Estimates, from a fitted model

RT ML-estimated Debye temperature of TaVSi: 407 K
In Ta4TcH6C4 the ML-estimated Debye temperature Θ_D is 470 K at room temperature.
Recall that the ML-estimated Debye characteristic temperature of AlAuS2 is 234 kelvins.
Here, FeIn has an ML-estimated Debye temperature θ_D of 278 K.
At ambient conditions the ML-estimated Debye temperature Θ_D of Zr4CPd2 is 229 K.
In the case of TeC6O2F4, the room-temperature ML-estimated Debye characteristic temperature is 191 K.
The ML-estimated Debye temperature Θ_D of S7W3 equals 328 K.